Machine-learning estimates, not calculations

{"formula": "Pm-3m CsCl(100) on C2/c Ba2ZnO3(001)", "xc": "surrogate r2SCAN+rVV10", "W_sep [J m⁻²]": 0.56}